Within ML-DD-RSH-CAM, substitutional germanium on the phosphorus site (GeP) in orthorhombic CdP2 (remark: further charges may be stable) is found to have a (1+/0) CTL above the VBM of 0.23 eV. Substitutional silicon on the aluminum site (SiAl) in gallium aluminum nitride GaAl2N3 (space group Cm) was studied in ML-r2SCAN with HSE06 band edges (remark: further charges may be stable), where its (1+/0) CTL above the VBM equals 4.66 eV. Within ML-r2SCAN+rVV10 with HSE06 band edges, antisite silver on the niobium sublattice (AgNb) in silver niobium selenide Ag3NbSe4 (space group P-43m) (remark: further charges may be stable) is found to have a (1+/0) CTL above the VBM of 0.19 eV. Antisite silicon on the gallium sublattice (SiGa) in Ga2ZnSiAs4 (space group I-42m) was studied in ML-DFT-HSE06 (remark: further charges may be stable), where its (1+/0) CTL above the VBM equals 1.67 eV. Within ML-DFT-HSE06, substitutional chromium on the magnesium site (CrMg) in β-Mg2Si (remark: further charges may be stable) is found to have a (1+/0) CTL above the VBM of 0.11 eV. Within ML-r2SCAN with HSE06 band edges, substitutional molybdenum on the vanadium site (Mo_V) in zircon-type VYO4 (remark: further charges may be stable) is found to have a (1+/0) CTL above the VBM of 3.74 eV. The hydrogen interstitial (H_i) in sulvanite-type VCu3Se4 was studied in ML-r2SCAN with HSE06 band edges (remark: further charges may be stable), where its (1+/0) CTL above the VBM equals 0.59 eV. Within ML-DFT-HSE06, substitutional calcium on the yttrium site (CaY) in Y2C3O9 (space group I213) (remark: further charges may be stable) is found to have a (1+/0) CTL above the VBM of 0.86 eV. Within ML-DFT-HSE06, the lithium interstitial (Li_i) in beta-Bi2O3 (remark: further charges may be stable) is found to have a (1+/0) CTL above the VBM of 2.69 eV. Within ML-DFT-HSE06, substitutional lanthanum on the strontium site (LaSr) in strontium indium oxide Sr2In2O5 (space group Ima2) (remark: further charges may be stable) is found to have a (1+/0) CTL above the VBM of 2.32 eV. Within ML-r2SCAN+rVV10 with HSE06 band edges, a native yttrium interstitial (Y_i) in yttrium molybdenum selenide YMoSe3 (space group Cm) (remark: further charges may be stable) is found to have a (1+/0) CTL above the VBM of 1.07 eV. Substitutional europium on the lead site (EuPb) in ordered PbZr0.2Ti0.8O3 (space group Cmm2) was studied in ML-DFT-HSE06 (remark: further charges may be stable), where its (1+/0) CTL above the VBM equals 1.69 eV. Substitutional bromine on the sulfur site (BrS) in tin sulfide SnS2 (space group R-3m) was studied in ML-DFT-HSE06 (remark: further charges may be stable), where its (1+/0) CTL above the VBM equals 2.16 eV. Substitutional potassium on the barium site (KBa) in barium magnesium gallium phosphide Ba2MgGa2P4 (space group C2/m) was studied in ML-DFT-HSE06 (remark: further charges may be stable), where its (1+/0) CTL above the VBM equals 0.04 eV. Within ML-r2SCAN+rVV10 with HSE06 band edges, a selenium vacancy defect (VSe) in zirconium tin selenide Zr3Sn2Se8 (space group C2/m) (remark: further charges may be stable) is found to have a (1+/0) CTL above the VBM of 0.89 eV. A native selenium interstitial (Se_i) in ordered Mg0.2Zn0.8Se (space group I-4m2) was studied in ML-r2SCAN with HSE06 band edges (remark: further charges may be stable), where its (1+/0) CTL above the VBM equals 0.45 eV.